Surrogate-model predictions

Task: estimate the ML-r2SCAN+rVV10 result for a film of barium metasilicate (001) on sodium iodide (100).
Answer: work of separation (WoS) 0.5 J m-2

Q: What does ML-r2SCAN+rVV10 give for K(110) on CeO2(110) (fluorite structure) (remark: this method failed a lab check: a work of adhesion's change between two substrates)?
A: The interfacial cleavage energy is 0.9 J m-2.

Q: What does ML-r2SCAN+rVV10 give for a film of YGe3(021) on strontium carbonate (001) (remark: this method failed a lab check: work of separation)?
A: The work of separation (WoS) is 0.4 J m-2.

Task: estimate the ML-r2SCAN+rVV10 result for a film of ruthenium(0001) on lithium oxide (110) (remark: this method failed a lab check: a work of adhesion's change between two substrates).
Answer: interfacial cleavage energy 1.4 J m-2

Task: estimate the ML-r2SCAN+rVV10 result for CoAl(110) on GeO2(100) (rutile structure) (remark: this method failed a lab check: a work of adhesion's change between two substrates).
Answer: interfacial cleavage energy 1.6 J m-2

Task: estimate the ML-r2SCAN+rVV10 result for R-3m Bi2Se3(0001) on Fm-3m AgBr(111).
Answer: work of separation (WoS) 0.4 J m-2

Task: estimate the ML-r2SCAN+rVV10 result for a film of Ti3AlN(100) on RbLuSe2(0001) (remark: this method failed a lab check: work of separation).
Answer: work of separation (WoS) 0.3 J m-2

Q: What does ML-r2SCAN+rVV10 give for a film of PdCoO2(0001) on triiron silicide (111)?
A: The work of separation (WoS) is 4.7 J m-2.

Q: What does ML-r2SCAN+rVV10 give for a film of Ti3InN(100) on V8N(110)?
A: The work of separation (WoS) is 4.6 J m-2.

Task: estimate the ML-r2SCAN+rVV10 result for a film of YGe3(001) on yttrium tetraboride (100).
Answer: work of separation (WoS) 2.4 J m-2

Task: estimate the ML-r2SCAN+rVV10 result for a film of SRO(100) on platinum(110).
Answer: work of separation (WoS) 2.8 J m-2

Q: What does ML-r2SCAN+rVV10 give for Fd-3m LaPt2(100) on Fm-3m CdO(100) (remark: this method failed a lab check: work of separation)?
A: The work of separation (WoS) is 1.9 J m-2.

Q: What does ML-r2SCAN+rVV10 give for a film of sodium selenide (111) on Sr2PdO3(001)?
A: The work of separation (WoS) is 0.7 J m-2.

Task: estimate the ML-r2SCAN+rVV10 result for a film of platinum(100) on barium hexafluoronickelate(IV) (11-20) (remark: this method failed a lab check: work of separation).
Answer: work of separation (WoS) 1 J m-2

Q: What does ML-r2SCAN+rVV10 give for Pm-3m MgPd(110) on P21/m Pt6Si5(001)?
A: The work of separation (WoS) is 2.9 J m-2.

Task: estimate the ML-r2SCAN+rVV10 result for a film of copper(100) on NbAu2(11-20).
Answer: work of separation (WoS) 3.7 J m-2

Task: estimate the ML-r2SCAN+rVV10 result for a film of vanadium nitride (100) on Pd7Se4(100).
Answer: work of separation (WoS) 1.6 J m-2

Q: What does ML-r2SCAN+rVV10 give for a film of LuNiSb(110) on Cu3VS4(110)?
A: The work of separation (WoS) is 1.6 J m-2.

Q: What does ML-r2SCAN+rVV10 give for a film of MgAu(111) on silver(110)?
A: The work of separation (WoS) is 2.2 J m-2.

Task: estimate the ML-r2SCAN+rVV10 result for a film of nickel(111) on molybdenum monocarbide (10−10) (remark: this method has passed no lab check, and failed one on pairs that react).
Answer: interfacial cleavage energy 4.8 J m-2

Q: What does ML-r2SCAN+rVV10 give for a film of nickel subsulfide (10-11) on InGaSb2(001) [zincblende (100)] (remark: this method failed a lab check: work of separation)?
A: The work of separation (WoS) is 0.9 J m-2.

Q: What does ML-r2SCAN+rVV10 give for a film of tetrapalladium sulfide (001) on CaGeN2(100) (remark: this method failed a lab check: work of separation)?
A: The work of separation (WoS) is 2.3 J m-2.

Q: What does ML-r2SCAN+rVV10 give for Fm-3m HoTe(100) on I4/mcm Ta2B(211)?
A: The work of separation (WoS) is 2.2 J m-2.

Task: estimate the ML-r2SCAN+rVV10 result for a film of YIr2(100) on zinc germanium phosphide (100) (remark: this method failed a lab check: work of separation).
Answer: work of separation (WoS) 3.6 J m-2

Task: estimate the ML-r2SCAN+rVV10 result for a film of sodium(110) on molybdenum monoboride (110) (remark: this method has passed no lab check, and failed one on pairs that react).
Answer: interfacial cleavage energy 1.5 J m-2

Task: estimate the ML-r2SCAN+rVV10 result for a film of hafnium(0001) on cadmium fluoride (110) (remark: this method failed a lab check: a work of adhesion's change between two substrates).
Answer: interfacial cleavage energy 3.1 J m-2

Q: What does ML-r2SCAN+rVV10 give for a film of Ti4O5(001) on calcium telluride (100) (remark: this method failed a lab check: work of separation)?
A: The work of separation (WoS) is 0.9 J m-2.

Q: What does ML-r2SCAN+rVV10 give for a film of titanium monosilicide (110) on Zr3GeO8(001) (remark: this method failed a lab check: work of separation)?
A: The work of separation (WoS) is 1.6 J m-2.

Q: What does ML-r2SCAN+rVV10 give for P4/nmm BaHfN2(001) on F-43m TiCoSb(100)?
A: The work of separation (WoS) is 1.7 J m-2.

Task: estimate the ML-r2SCAN+rVV10 result for a film of dimolybdenum nitride (001) on sodium(110).
Answer: work of separation (WoS) 1.2 J m-2

Task: estimate the ML-r2SCAN+rVV10 result for a film of zirconium digermanide (010) on PdCu3(111).
Answer: work of separation (WoS) 3.1 J m-2

Q: What does ML-r2SCAN+rVV10 give for a film of copper monotelluride (001) on Ag2GeS3(010) (remark: this method failed a lab check: work of separation)?
A: The work of separation (WoS) is 0.3 J m-2.